Rough figures, taken from calculations and perturbed at random

Formula & Case & Method & Remark & Result \\
\hline
zinc-blende ZnSe & V_Se-H_i complex & approximate HSE06 & - & binding energy with pair and constituents neutral 2.32 eV \\
alpha-quartz SiO2 & F on O's site next to S on O's site & approximate HSE06 & F_O–S_O(+1) has rearranged away from the named sites & defect-pair binding energy for F_O(+1) + S_O(0) → F_O–S_O(+1) 0.7 eV \\